crystal; symmetry; system; theory; remark; valence band maximum below the vacuum level [eV]
Si8C8H3; P63; (10-10) surface, from the bulk band edges; ML-HSE06; -; 6.0
La10Ta3CrO24; I-4m2, #119; (1110) surface plane, from the bulk band edges; ML-HSE06; -; 5.6
MnSiOsRuO8; P212121; (001) surface, from the bulk band edges; ML-r²SCAN+U; -; 6.2
K2TeS2; Immm, #71; (123) surface plane, from the bulk band edges; ML-r2SCAN; -; 4.3
NaGdSe4; P4/nbm, #125; (100) surface plane, from the bulk band edges; ML-HSE06; -; 5.0
SrMg2As2; P-3m1; (10-11) surface, from the bulk band edges; ML-HSE06; -; 4.0
MgSiAs2; I-42d; (001) surface, from the bulk band edges; ML-HSE06; -; 5.8
Sr2CaMg6B6O18; P-1, #2; (001) surface plane, from the bulk band edges; ML-r2SCAN; -; 6.0
AgMg2GaS4; I-42m, #121; (001) surface plane, from the bulk band edges; ML-r2SCAN; -; 7.3
K2Zn2TeO6; C2/m, #12; (010) surface plane, from the bulk band edges; ML-HSE06; -; 5.8
Lu3ScMo2O12; P2/c, #13; (10-1) surface plane, from the bulk band edges; ML-r2SCAN; -; 7.4
Ho2Ni(SO4)2(TeO3)2; P-1, #2; (001) surface plane, from the bulk band edges; ML-r2SCAN; 4f levels left out; 6.8
Tl2Si2NiHg4S12; P-1, #2; (-111) surface plane, from the bulk band edges; ML-r2SCAN; -; 5.8
ZnNiO2; R-3m, #166; (01-18) surface plane, from the bulk band edges; ML-HSE06; -; 5.9
MgGa2SnO6; Pna21, #33; (100) surface plane, from the bulk band edges; ML-HSE06; -; 8.4
Ba3MgSi2O9; P63/mmc, #194; (0001) surface plane, from the bulk band edges; ML-HSE06; -; 5.1
Lu3TaO7; Cmcm, #63; (023) surface plane, from the bulk band edges; ML-HSE06; -; 7.2
SbO(BF4); P21, #4; (001) surface plane, from the bulk band edges; ML-HSE06; -; 8.7
Ga2SiTe; I-42d, #122; (110) surface plane, from the bulk band edges; ML-HSE06; -; 5.1
ordered Mg0.4Hg0.6Se; I-4m2, #119; (100) surface plane, from the bulk band edges; ML-HSE06; -; 6.0
MnFeF4; P21/c, #14; (13-3) surface plane, from the bulk band edges; ML-r²SCAN+U; -; 5.7
SrHoVO5; Pbca; (001) surface, from the bulk band edges; ML-r2SCAN; 4f levels left out; 6.0
Na2Zn3Ga3F17; I-4, #82; (211) surface plane, from the bulk band edges; ML-r2SCAN; -; 9.6
CrSbAsPO8; Pna21, #33; (320) surface plane, from the bulk band edges; ML-HSE06; -; 8.6
RuAs2; Pnnm; (110) surface, from the bulk band edges; ML-r2SCAN; -; 5.4
zinc metaphosphate (ZnP2O6); P21/c, #14; (10-1) surface plane, from the bulk band edges; ML-r2SCAN; -; 9.4
Ca2Ge3O8; P-1, #2; (-111) surface plane, from the bulk band edges; ML-r²SCAN+U; -; 7.2
PbCl2-type thorium(IV) oxide; -; (210) surface plane, from the bulk band edges; ML-HSE06; -; 6.7
hafnium(IV) silicate (HfSiO4); I41/a, #88; (001) surface plane, from the bulk band edges; ML-r2SCAN; -; 8.1
SnC2NH8I3; P1; (001) surface, from the bulk band edges; ML-HSE06; -; 5.5
Rb2(H3PO4)(SeO4); Pc; (010) surface, from the bulk band edges; ML-r2SCAN; -; 7.1
Ca4MoO6; C2/c; (241) surface, from the bulk band edges; ML-r²SCAN+U; -; 3.0